Surrogate-model predictions

## monoclinic hafnium oxide, boron substitutional on hafnium neighboring a calcium substitutional on hafnium
estimated hybrid DFT (HSE06) results
remark: shallow levels aren't counted
transition level above valence band (-1/-3): 1.92 eV

## gallium nitride, tin substitutional on gallium neighboring a lithium interstitial defect
ML-estimated hybrid DFT (HSE06) results
binding energy (positive if they attract) (Sn_Ga(+1) + Li_i(+1) + 2 e⁻ → Sn_Ga–Li_i(0)): -0.13 eV

## C (Fd-3m), Bi on C's site next to interstitial Ni
ML-estimated hybrid DFT (HSE06) results
binding energy (positive if they attract) (Bi_C(0) + Ni_i(0) → Bi_C–Ni_i(0)): 1.84 eV

## α-alumina (#167), yttrium substitutional on aluminum neighboring a hydrogen interstitial defect
ML-hybrid DFT (HSE06) results
remark: shallow levels aren't counted
transition level above valence band (+1/-1): 5.42 eV

## monoclinic zirconia, migration of the nitrogen interstitial, q = +5
estimated hybrid DFT (HSE06) results
migration barrier: 1.63 eV

## 4H-silicon carbide, tellurium substitutional on carbon neighboring a chromium interstitial defect
ML-predicted hybrid DFT (HSE06) results
remark: shallow levels aren't counted
transition level above valence band (+2/+1): 1.77 eV

## c-boron arsenide, silver substitutional on boron neighboring a cobalt interstitial defect
ML-predicted hybrid DFT (HSE06) results
remark: shallow levels aren't counted
transition level above valence band (+1/0): 0.28 eV

## bixbyite indium oxide, migration of the tantalum interstitial, q = +4
surrogate DFT (r2SCAN) results
migration barrier: 1.55 eV

## silicon, bismuth on a lattice site neighboring a copper interstitial defect
ML-hybrid DFT (HSE06) results
binding energy (positive if they attract) (Bi_Si(+1) + Cu_i(0) → Bi_Si–Cu_i(+1)): 0.02 eV

## rutile titanium dioxide, titanium-vacancy-assisted migration of titanium-site beryllium, q = -6
ML-predicted DFT (r2SCAN) results
migration barrier: 1.46 eV

## cadmium telluride, rhenium substitutional on cadmium neighboring a tin substitutional on cadmium
surrogate hybrid DFT (HSE06) results
binding energy (positive if they attract) (Re_Cd(0) + Sn_Cd(0) → Re_Cd–Sn_Cd(0)): 0.19 eV

## α-quartz germanium dioxide (#152), carbon substitutional on oxygen neighboring a hydrogen interstitial defect
estimated hybrid DFT (HSE06) results
binding energy (positive if they attract) (C_O(-1) + H_i(+1) → C_O–H_i(0)): 2.83 eV

## ordered Hf0.5Zr0.5O2 (#7), silver substitutional on hafnium neighboring an arsenic substitutional on zirconium, ordered arrangement of the alloy atoms
ML-predicted hybrid DFT (HSE06) results
remark: shallow levels aren't counted
transition level above valence band (+2/+1): 0.41 eV

## tetragonal rutile tin dioxide, aluminum substitutional on tin neighboring a sodium substitutional on tin
surrogate hybrid DFT (HSE06) results
remark: shallow levels aren't counted
transition level above valence band (+1/0): 0.44 eV

## rhombohedral lanthanum aluminate, germanium substitutional on lanthanum neighboring a sodium substitutional on aluminum
ML-hybrid DFT (HSE06) results
binding energy (positive if they attract) (Ge_La(+1) + Na_Al(-2) → Ge_La–Na_Al(-1)): 1.04 eV

## zircon-type hafnium silicate, copper substitutional on hafnium neighboring a selenium substitutional on oxygen
ML-hybrid DFT (HSE06) results
binding energy (positive if they attract) (Cu_Hf(-2) + Se_O(0) → Cu_Hf–Se_O(-2)): 1.57 eV

## rhombohedral lithium tantalate, migration of the tin interstitial, q = +2
ML-DFT (r2SCAN) results
migration barrier: 1.73 eV

## IGZO (#10), manganese substitutional on gallium neighboring a zirconium substitutional on gallium, ordered arrangement of the alloy atoms
ML-hybrid DFT (HSE06) results
remark: shallow levels aren't counted
transition level above valence band (+2/+1): 0.79 eV

## aluminum nitride, lithium substitutional on aluminum neighboring a manganese substitutional on aluminum
surrogate hybrid DFT (HSE06) results
binding energy (positive if they attract) (Li_Al(-2) + Mn_Al(-1) → Li_Al–Mn_Al(-3)): -1.06 eV

## zinc-blende GaAs (F-43m), C on As's site next to interstitial K
estimated hybrid DFT (HSE06) results
binding energy (positive if they attract) (C_As(-1) + K_i(+1) → C_As–K_i(0)): 0.31 eV

## zinc oxide, magnesium substitutional on zinc neighboring a tantalum substitutional on zinc
ML-hybrid DFT (HSE06) results
remark: shallow levels aren't counted
transition level above valence band (+2/+1): 2.19 eV

## sphalerite (zinc sulfide), aluminum substitutional on zinc neighboring an iron interstitial defect
ML-hybrid DFT (HSE06) results
binding energy (positive if they attract) (Al_Zn(+1) + Fe_i(+1) → Al_Zn–Fe_i(+2)): -0.47 eV

## 2H-molybdenum disulfide, lutetium substitutional on molybdenum neighboring a phosphorus substitutional on molybdenum
estimated hybrid DFT (HSE06) results
remark: shallow levels aren't counted
transition level above valence band (-1/-2): 0.75 eV

## monoclinic gallium oxide, germanium substitutional on gallium neighboring a tellurium substitutional on oxygen
ML-hybrid DFT (HSE06) results
remark: shallow levels aren't counted
transition level above valence band (+3/+1): 1.16 eV